Surrogate-model predictions

estimated r2SCAN+rVV10 run on ruthenium aluminide (110)/MnP-structured platinum silicide (011) stack (remark: this method has passed no lab check, and failed one on pairs that react) finished: ideal work of separation = 3.1 J/m²
estimated r2SCAN+rVV10 run on magnesium(10-10) on Ni3Sn4(20-1) finished: ideal work of separation = 1.8 J/m²
estimated r2SCAN+rVV10 run on copper(110) on TiIr3(100) finished: ideal work of separation = 3.9 J/m²
estimated r2SCAN+rVV10 run on niobium diboride (10-11) on potassium hydride (100) (remark: this method failed a lab check: work of separation) finished: ideal work of separation = 0.8 J/m²
estimated r2SCAN+rVV10 run on SrNbO3(010) on zinc aluminum selenide (001) (remark: this method failed a lab check: work of separation) finished: ideal work of separation = 1.4 J/m²
estimated r2SCAN+rVV10 run on cobalt aluminide (100) on Ti2InN(0001) finished: ideal work of separation = 5.7 J/m²
estimated r2SCAN+rVV10 run on platinum(100) on tantalum(111) finished: ideal work of separation = 6.8 J/m²
estimated r2SCAN+rVV10 run on P63/mmc PtSn(10-10) on Im-3m Ta(110) finished: ideal work of separation = 3.1 J/m²
estimated r2SCAN+rVV10 run on Zr5Al3C(10-10) on Ta2GaC(0001) finished: ideal work of separation = 4.3 J/m²
estimated r2SCAN+rVV10 run on P-6m2 MoC(10-10) on Fd-3m ZrW2(110) finished: ideal work of separation = 5.3 J/m²
estimated r2SCAN+rVV10 run on Pt3Sn(111)/fluorite-structured cobalt disilicide (111) stack (remark: this method has passed no lab check, and failed one on pairs that react) finished: ideal work of separation = 3.2 J/m²
estimated r2SCAN+rVV10 run on cadmium diphosphide (100) on copper(I) bromide (110) finished: ideal work of separation = 0.7 J/m²
estimated r2SCAN+rVV10 run on Fd-3m Ge(100) on Pbca PdSe2(001) finished: ideal work of separation = 0.9 J/m²
estimated r2SCAN+rVV10 run on hexagonal cobalt(0001) on Ti2GaN(0001) finished: ideal work of separation = 5.3 J/m²
estimated r2SCAN+rVV10 run on Pd3B(110) on AuSn4(110) finished: ideal work of separation = 2.5 J/m²
estimated r2SCAN+rVV10 run on sodium(110) on AlInAs2(100) [zincblende (110)] (remark: this method failed a lab check: work of separation) finished: ideal work of separation = 1 J/m²
estimated r2SCAN+rVV10 run on SrCaSi(001) on Sm2O2Te(102) finished: ideal work of separation = 0.9 J/m²
estimated r2SCAN+rVV10 run on R-3m LiPb(11-20) on P63/mmc Os(10-10) finished: ideal work of separation = 2.6 J/m²
estimated r2SCAN+rVV10 run on Nb5Ge3(211) on beryllium(0001) finished: ideal work of separation = 3.2 J/m²
estimated r2SCAN+rVV10 run on β-W(110) on silver hexafluoroantimonate (110) (remark: this method failed a lab check: work of separation) finished: ideal work of separation = 3.3 J/m²
estimated r2SCAN+rVV10 run on copper vanadium selenide (100) on tricalcium tungstate (001) finished: ideal work of separation = 1 J/m²
estimated r2SCAN+rVV10 run on P-6m2 WN(10-10) on I4/mmm TaNi2(110) finished: ideal work of separation = 2.9 J/m²
estimated r2SCAN+rVV10 run on hexagonal cobalt(10-11) on potassium aurate (011) (remark: this method failed a lab check: work of separation) finished: ideal work of separation = 1.7 J/m²
estimated r2SCAN+rVV10 run on molybdenum diboride (10-14) on silver subfluoride (10-10) finished: ideal work of separation = 1.9 J/m²